Surrogate-model predictions

- InGaZnO4 in P2/m, migration of interstitial Lu, ordered crystalline, charge +3: ML-predicted HSE06 hopping barrier for long-range diffusion 1.5 eV
- monoclinic ZrO2, complex of substitutional La on the Zr sublattice and Li in place of one Zr atom: estimated HSE06 (remark: shallow levels aren't counted) transition level below conduction band (0/-1) 4.08 eV
- SnO in P4/nmm, migration of interstitial Sc, tetragonal, charge +1: surrogate HSE06 migration barrier 0.89 eV
- silicon, interstitial Cr in the first coordination shell of interstitial Cu: ML-predicted HSE06 (remark: shallow levels aren't counted) +2/+1 thermodynamic level (from VBM) 0.35 eV
- 4H-SiC in P63mc, nearest-neighbor pair of Ti replacing a Si atom and Pt at a Si site: ML-HSE06 (remark: shallow levels aren't counted) ε(0/-1) − E_V 1.4 eV
- wurtzite AlN, Se on N's site next to Zn on Al's site: ML-predicted HSE06 (remark: shallow levels aren't counted) transition level above valence band (+2/0) 0.78 eV
- zinc-blende SiGe, V_Si-Cr_i complex, an ordered alloy: ML-HSE06 E_B (neutral) 2.5 eV
- bulk 2H-MoS2, +3 state of interstitial W atoms: ML-HSE06 migration enthalpy 1.55 eV